Surrogate-model predictions

- wurtzite ZnO, substitutional Mo on the Zn sublattice next to Ta at a Zn site: surrogate HSE06 (remark: shallow levels aren't counted) transition level above valence band (+6/+5) 0.17 eV
- rutile GeO2, Fe-on-Ge substitution and the Y_Ge substitutional defect side by side: surrogate HSE06 binding energy of the 0 complex 0.87 eV
- CdTe (space group F-43m), vacancy-mediated Si_Cd (V_Cd partner) [0], zinc-blende: ML-r2SCAN hopping barrier for long-range diffusion 1.99 eV
- α-Al2O3, Re_Al-Zn_Al pair: surrogate HSE06 binding energy (positive if they attract) (between neutral defects) 4.28 eV
- bixbyite In2O3, nearest-neighbour pair of C on the O sublattice and the La-on-In substitution: ML-HSE06 stabilization energy of the pair in C_O(+6) + La_In(0) → C_O–La_In(+6) 0.21 eV
- 4H-SiC, Ga on C's site next to P on C's site: ML-HSE06 (remark: shallow levels aren't counted) transition level below conduction band (+1/0) 2.2 eV
- β-Ga2O3, Li on Ga's site next to Mo on Ga's site: surrogate HSE06 stabilization energy of the pair in Li_Ga(-2) + Mo_Ga(+2) → Li_Ga–Mo_Ga(0) 1.9 eV
- Hf0.5Zr0.5O2 in hafnia's polar orthorhombic form, with Hf and Zr in alternate (001) planes, P on Zr's site next to interstitial K: estimated HSE06 binding energy of the neutral pair 2.28 eV
- cubic BN, P on B's site next to interstitial Ni: ML-predicted HSE06 Fermi-level-dependent binding energy at mid-gap 0.09 eV
- diamond-cubic Ge (space group Fd-3m), Sr_Ge substitutional defect paired with the Sn_Ge substitutional defect at nearest-neighbour distance: estimated HSE06 association energy for Sn_Ge(0) + Sr_Ge(0) → Sn_Ge–Sr_Ge(0) 0.27 eV
- monoclinic HfO2, W in place of one Hf atom beside C in place of one Hf atom: ML-predicted HSE06 charge-neutral pair binding energy 0.55 eV
- alpha-quartz SiO2 (space group P3221), nearest-neighbor pair of substitutional phosphorus on the silicon sublattice and substitutional germanium on the silicon sublattice: estimated HSE06 (remark: shallow levels aren't counted) +1/-1 level, VBM-referenced 5.52 eV
- wurtzite GaN, complex of Nb substituting for Ga and an extra, interstitial N atom: surrogate HSE06 pair binding energy at total charge -1 1.52 eV
- diamond cubic Si (space group Fd-3m), Cu interstitial next to substitutional As on the Si site: surrogate HSE06 binding energy (positive if they attract) (As_Si(+1) + Cu_i(0) + e⁻ → As_Si–Cu_i(0)) 0.43 eV
- monoclinic ZrO2, C_Zr-La_Zr pair: ML-predicted HSE06 (remark: shallow levels aren't counted) ε(+2/+1) above the valence band maximum 0.51 eV
- crystalline InGaZnO4, with Ga and Zn ordered in rows, P on the In site next to Re in place of one Ga atom: estimated HSE06 stabilization energy of the pair in P_In(0) + Re_Ga(0) → P_In–Re_Ga(0) 0.38 eV
- wurtzite AlN (space group P63mc), 1NN complex of substitutional Li on the Al site with a vacancy on the Al sublattice: ML-HSE06 (remark: shallow levels aren't counted) energy of the +1/0 transition above the valence band top 1.09 eV
- TiO2, Ba on interstitial sites in charge state +2, rutile: surrogate HSE06 diffusion barrier 1.68 eV
- bulk 2H-WSe2, Mg_W-Cu_i pair: ML-HSE06 fixed-charge binding energy for Mg_W(0) + Cu_i(+1) → Mg_W–Cu_i(+1) 0.51 eV
- zinc-blende InP, one As atom in place of a host In atom immediately neighbouring B at a site normally held by In: surrogate HSE06 binding energy (positive if they attract) (As_In(+1) + B_In(0) → As_In–B_In(+1)) 0.08 eV
- rutile O2Sn, interstitial vanadium diffusion, singly positive: estimated HSE migration barrier 1.06 eV
- ceria (CeO2), In_Ce-F_i pair: ML-HSE06 E_B (neutral) 1.34 eV
- molybdenite (MoS2) (space group P63/mmc), vanadium in an interstitial position complexed with substitutional Na on the Mo site: estimated HSE06 pairing energy (energy released on pairing) for (Na_Mo-vanadium_i)^- from Na_Mo^2- + vanadium_i^+ 2.63 eV
- A-type La2O3, substitutional C on the La sublattice next to a Li atom at an interstitial site: estimated HSE06 complex binding energy, C_La(+2) + Li_i(+1) → C_La–Li_i(+3) 0.53 eV